Machine-learning estimates, not calculations

| Formula | Symmetry | Case | Theory | Result |
|---|---|---|---|---|
| theta-Al2O3 | C2/m | Mo on Al's site next to interstitial Cr | ML-HSE06 | pair binding energy for (Mo_Al–Cr_i)^{3+} from Mo_Al^{+} + Cr_i^{2+} (positive if bound) -0.95 eV |
| cubic InP | F-43m | (Ni_i + V_In) complex | surrogate HSE06 | pair binding energy for (V_In–Ni_i)^{+} from V_In^{0} + Ni_i^{+} (positive if bound) 1.53 eV |
| wurtzite AlN | P63mc | B on Al's site next to Nb on Al's site | surrogate HSE06 | pair binding energy for (B_Al–Nb_Al)^{2+} from B_Al^{0} + Nb_Al^{2+} (positive if bound) 0.29 eV |
| B1 MgO | - | (Ni_i + Mn_Mg) complex | ML-predicted HSE06 | pair binding energy for neutral defects (positive if bound) 0.57 eV |
| zinc-blende Si0.5Ge0.5 | - | (Li_i + B_Si) complex, ordered alloy phase | ML-predicted HSE06 | pair binding energy for (B_Si–Li_i)^{0} from B_Si^{-} + Li_i^{+} (positive if bound) 0.36 eV |
| rutile (TiO2) | - | (Nb_Ti + As_O) complex | ML-predicted HSE06 | pair binding energy for (As_O–Nb_Ti)^{2+} from As_O^{+} + Nb_Ti^{+} (positive if bound) 0.15 eV |
| ZrSiO4 | I41/amd | Sn on Zr's site next to interstitial Li | estimated HSE06 | pair binding energy for neutral defects (positive if bound) 1.63 eV |
| c-In2O3 | - | (S_O + As_In) complex | ML-estimated HSE06 | pair binding energy for (As_In–S_O)^{4+} from As_In^{2+} + S_O^{2+} (positive if bound) -0.42 eV |
| sphalerite ZnTe | - | (Na_Zn + Cu_Zn) complex | ML-predicted HSE06 | pair binding energy for Fermi level in the middle of the gap (positive if bound) -0.27 eV |
| wurtzite GaN | P63mc | (Mn_Ga + Ge_Ga) complex | ML-estimated HSE06 | pair binding energy for Fermi level at the valence band maximum (positive if bound) -0.79 eV |
| diamond cubic Si | Fd-3m | Se on Si's site next to interstitial Na | ML-estimated HSE06 | pair binding energy for (Se_Si–Na_i)^{2+} from Se_Si^{+} + Na_i^{+} (positive if bound) -0.21 eV |
| molybdenite (MoS2) | P63/mmc | (Li_i + Ti_Mo) complex | ML-estimated HSE06 | pair binding energy for (Ti_Mo–Li_i)^{-} from Ti_Mo^{2-} + Li_i^{+} (positive if bound) 0.91 eV |
| m-ZrO2 | - | (V_Zr + N_O) complex | ML-predicted HSE06 | pair binding energy for (N_O–V_Zr)^{5-} from N_O^{-} + V_Zr^{4-} (positive if bound) -0.85 eV |
| Cu2O | Pn-3m | (Mo_Cu + Ge_Cu) complex | estimated HSE06 | pair binding energy for (Ge_Cu–Mo_Cu)^{0} from Ge_Cu^{0} + Mo_Cu^{0} (positive if bound) 0.45 eV |
| β-Si3N4 | - | (Zr_Si + P_Si) complex | ML-estimated HSE06 | pair binding energy for (P_Si–Zr_Si)^{-} from P_Si^{-} + Zr_Si^{0} (positive if bound) 1.01 eV |
| C-type Sc2O3 | - | (Cl_i + F_O) complex | ML-predicted HSE06 | pair binding energy for Fermi level at the conduction band minimum (positive if bound) 0.84 eV |
| InGaZnO4 | P2/m | vanadium interstitial adjacent to Y at the In position, ordered alloy phase | estimated HSE06 | pair binding energy for (Y_In–vanadium_i)^{3+} from Y_In^{0} + vanadium_i^{3+} (positive if bound) 0.18 eV |
| cubic Y2O3 | - | (Cl_i + Sb_Y) complex | ML-HSE06 | pair binding energy for (Sb_Y–Cl_i)^{3+} from Sb_Y^{2+} + Cl_i^{+} (positive if bound) -0.29 eV |
| ordered Hf0.5Zr0.5O2 | Pc | (O_i + N_i) complex, ordered alloy phase | estimated HSE06 | pair binding energy for (N_i–O_i)^{2+} from N_i^{2+} + O_i^{0} (positive if bound) 0.67 eV |
| alpha-SnO | P4/nmm | In on Sn's site next to interstitial Mn | ML-HSE06 | pair binding energy for Fermi level at the valence band maximum (positive if bound) 0.99 eV |
| 4H-SiC | P63mc | (Ni_i + F_C) complex | ML-HSE06 | pair binding energy for (F_C–Ni_i)^{0} from F_C^{0} + Ni_i^{0} (positive if bound) 1.81 eV |
| zinc-blende GaAs | F-43m | P on As's site next to interstitial F | ML-estimated HSE06 | pair binding energy for (P_As–F_i)^{-} from P_As^{0} + F_i^{-} (positive if bound) 0.12 eV |
| rhombohedral LaAlO3 | - | (Cd_Al + Be_Al) complex | ML-predicted HSE06 | pair binding energy for (Be_Al–Cd_Al)^{-} from Be_Al^{0} + Cd_Al^{-} (positive if bound) 0.31 eV |
| monoclinic HfO2 | P21/c | B on Hf's site next to Lu on Hf's site | ML-predicted HSE06 | pair binding energy for (B_Hf–Lu_Hf)^{+} from B_Hf^{+} + Lu_Hf^{0} (positive if bound) 1.33 eV |
| beta-Ga2O3 | C2/m | (Cl_i + Ag_Ga) complex | ML-estimated HSE06 | pair binding energy for neutral defects (positive if bound) 2.4 eV |
| wurtzite ZnO | - | (V_O + La_Zn) complex | surrogate HSE06 | pair binding energy for neutral defects (positive if bound) 0.29 eV |
| zinc-blende ZnS | - | (Si_Zn + P_Zn) complex | surrogate HSE06 | pair binding energy for (P_Zn–Si_Zn)^{3+} from P_Zn^{+} + Si_Zn^{2+} (positive if bound) -0.63 eV |
| Ge-I | - | (N_i + Te_Ge) complex | ML-predicted HSE06 | pair binding energy for (Te_Ge–N_i)^{+} from Te_Ge^{2+} + N_i^{-} (positive if bound) 1.09 eV |
| 2H-WSe2 | - | (Zr_W + Cl_Se) complex | ML-estimated HSE06 | pair binding energy for (Cl_Se–Zr_W)^{-} from Cl_Se^{+} + Zr_W^{2-} (positive if bound) 1.41 eV |
| hafnon (HfSiO4) | - | (V_Si + Zn_Hf) complex | ML-estimated HSE06 | pair binding energy for (Zn_Hf–V_Si)^{2-} from Zn_Hf^{2-} + V_Si^{0} (positive if bound) 0.58 eV |
| A-La2O3 | - | (O_i + C_La) complex | estimated HSE06 | pair binding energy for (C_La–O_i)^{7-} from C_La^{5-} + O_i^{2-} (positive if bound) -0.59 eV |
| C | Fd-3m | N on C's site next to interstitial Cr | ML-predicted HSE06 | pair binding energy for (N_C–Cr_i)^{-} from N_C^{-} + Cr_i^{0} (positive if bound) 3.47 eV |